Learned estimates of DFT results for possibly hypothetical materials:

La6NiGe2 (lanthanum nickel germanide) [P-62m, no. 189], (10-10) surface plane / ML-DFT-r2SCAN / mean of the two principal surface stresses (tension positive): 0.67 N/m
Hf2GaGe (hafnium gallium germanide) [Pmma, no. 51], (010) surface plane / ML-DFT-r2SCAN / mean of the two principal surface stresses (tension positive): 1.95 N/m
intermetallic HfNi2 [P63/mmc, no. 194], (10-10) surface plane / ML-DFT-r2SCAN / mean of the two principal surface stresses (tension positive): 2.04 N/m
SnH9C3SN6 [P21], (10-1) surface / ML-r²SCAN+rVV10 / mean of the two principal surface stresses (tension positive): 0.06 N/m